Approximate values from a learned model for possibly hypothetical materials (not calculations):

Within ML-r²SCAN+rVV10, amorphous Se-Ge-Te-Ga (29 at.% Ge, 28 at.% Te and 8 at.% Ga, balance Se) (remark: a learned potential made the glass) is found to have a density ρ of 4.92 g cm⁻³. Within ML-r2SCAN meta-GGA, a largely disordered Os3Ca gate electrode on a-SiO2 (remark: a learned potential made the glass) is found to have an unrelaxed work of separation of 2.73 J/m^2.